Estimates, from a fitted model

For each compound: ML-estimated static dielectric constant; ML-estimated Debye temperature [K]; ML-estimated bulk modulus [GPa]; ML-estimated melting point [K]; ML-estimated formation enthalpy [eV per atom]
MnFe2CoO6 | 18 528 185 1500 -1.69
Sr5Ta3.1Nb0.9O15 | 34 399 128 2000 -3.30
CdSc2O4 | 14 486 171 2300 -3.20
CoTeMnS6 | 14 275 36.8 880 -0.38
ZrCuSe2 | 22 230 59 1400 -1.07
NdTiNbO6 | 35 467 139 2000 -3.35
As4GeSiZn2 | 13 335 74 1200 -0.23
Mg4Nb1.6Ta0.4O9 (P-3c1, no. 165) | 13 593 150 2000 -3.07